Cr<sub>3</sub>Tl<sub>2</sub>NaTe<sub>6</sub> in P2<sub>1</sub>, #4, (001) slab by ML-r2SCAN+rVV10 → specific surface energy 0.34 J m⁻²
BaLi<sub>4</sub>B<sub>2</sub>N<sub>4</sub> in P-1, #2, (0001) slab by ML-DFT (r2SCAN) → specific surface energy 0.60 J m⁻²